Surrogate-model predictions

[estimated r²SCAN+rVV10] Sc(0001)/N-terminated δ-MoN-structured MoN(112̄0) (remark: this method has passed no lab check, and failed one on pairs that react): work of separation = 5.61 J/m²
[estimated r²SCAN+rVV10] hexagonal SrCuAs(101̄0) grown on tetragonal AgGaSe₂(101): work of separation = 0.68 J/m²
[estimated r²SCAN+rVV10] monoclinic TiS₃(001) grown on tetragonal Ba₂ZnN₂(001): work of separation = 0.77 J/m²
[estimated r²SCAN+rVV10] hexagonal Ti₂GaC(0001) grown on cubic PdCu₃(100): work of separation = 4.66 J/m²
[estimated r²SCAN+rVV10] hexagonal C(0001) grown on α-AlAsO₄(0001) (remark: this method failed a lab check: work of separation): work of separation = 0.29 J/m²
[estimated r²SCAN+rVV10] Fd-3m LiGa(110) on Fd-3m ZrW2(110): work of separation = 3.12 J/m²
[estimated r²SCAN+rVV10] β-W(110) grown on orthorhombic Ba₂ZnSb₂(011) (remark: this method failed a lab check: work of separation): work of separation = 2.06 J/m²
[estimated r²SCAN+rVV10] Immm V3B4(001) on P42/mnm GeO2(100) (remark: this method failed a lab check: work of separation): work of separation = 3.55 J/m²
[estimated r²SCAN+rVV10] rhombohedral RbTmS₂(101̄1) grown on trigonal Sm₂O₂S(011̄1): work of separation = 0.75 J/m²
[estimated r²SCAN+rVV10] rhombohedral SbI₃(011̄2) grown on tetragonal Si₃Ge(110) [diamond structure (100)]: work of separation = 1.49 J/m²
[estimated r²SCAN+rVV10] tetragonal RbAgO(110) grown on chalcopyrite CaGeN₂(110): work of separation = 0.71 J/m²
[estimated r²SCAN+rVV10] antiperovskite Ti₃AlN(110) grown on rock-salt NaI(100) (remark: this method failed a lab check: work of separation): work of separation = 0.66 J/m²